Crystal & Space group & Case & Theory & Remark & Result \\
\hline
non-crystalline (In2O3)0.56(P2O5)0.27(Ga2O3)0.17 & - & - & ML-r2SCAN+rVV10 & a learned potential made the glass & Young's modulus 87 GPa \\
Li4Y (01-12) & R-3m & - & ML-r2SCAN+rVV10 & - & surface energy γ 0.62 J/m^2 \\
PtHfO4 & P2/c & neutral Vac_O, in the oxygen-rich limit & ML-r2SCAN meta-GGA & - & ΔE_f 2.99 eV \\
amorphous Y56Si38Li6 oxide & - & - & ML-r2SCAN meta-GGA & a learned potential made the glass & ε(0) 12.3 \\